Rough figures, taken from calculations and perturbed at random.

In the case of the Si0.5Ge0.5/Si(111) heterojunction with Sb on an interfacial Ge or Si site (1.95×10¹⁴ per cm²) (remark: the alloy is an ordered stand-in), the site energy inside Si0.5Ge0.5 with respect to that inside Si from approximate HSE06 is about 0.19 eV.
Entry for the O–vacancy pair moving on the F sublattice in fluorite-type CaF2 (Fm-3m, net charge 0): approximate HSE06 highest saddle-point energy for solute jumps = 1.27 eV.
Within approximate r²SCAN, the energy of the lowest-lying structure found with net charge -2 and pair distance 4.16 Å, referenced to the closest pair for a nearest-neighbor Ca(Al)–N(O) pair in corundum (Al2O3) comes to -0.52 eV.
For the conduction-band edge of Cu2ZnSnS4 above that of CdO of an I-4 CZTS(001)/Fm-3m cadmium oxide (100) heterostructure, approximate r2SCAN+rVV10 with HSE06 band edges yields about 1.3 eV.
For a nearest-neighbor Hf(Y)–V(O) pair in bixbyite Y2O3, approximate r²SCAN gives the energy of the lowest-lying structure found with net charge +3 and pair distance 4.22 Å, referenced to the closest pair as 0.0 eV.
Method: approximate HSE06; property: ε(+1/0) − E_v; structure: Sn on Hf's site next to Sr on Hf's site in monoclinic HfO2 (P21/c) (remark: the host may rearrange around Sn_Hf–Sr_Hf(+1); a lower state of Sn_Hf–Sr_Hf(+1) may be missing; the host may rearrange around Sn_Hf–Sr_Hf(0)); value: about 0.6 eV.
Based on approximate r2SCAN+rVV10 with HSE06 band edges, the valence-band edge of CaF2 above that of Sb2Te3 for Fm-3m CaF2(111) on R-3m Sb2Te3(0001) is estimated at about -5.14 eV.
We report the approximate r²SCAN strongest segregation energy for strontium in ruthenium at 400 K as about -2.15 eV.
Modelling a nearest-neighbor Mg(Si)–Mg(Si) pair in beta-Si3N4 (P6_3/m) (remark: the host may rearrange around Mg_Si–Mg_Si(-1)) with approximate r²SCAN, one finds that the E_bind (isolated defects minus complex) for Mg(Si) (q = -1) + Mg(Si) (q = 0) → (Mg(Si)–Mg(Si)) (q = -1) is about 0.3 eV.
